Estimated by a model fitted to DFT

compound & symmetry & case & functional & migration barrier [eV] \\
\hline
3C-carborundum & F-43m, #216 & vacancy-assisted diffusion of substitutional fluorine on carbon sites, singly negative & ML-HSE06 hybrid DFT & 4 \\
tetragonal zirconium oxide & P42/nmc, #137 & vacancy-assisted diffusion of substitutional silicon on zirconium sites, net charge -4 & ML-predicted r2SCAN meta-GGA & 3.15 \\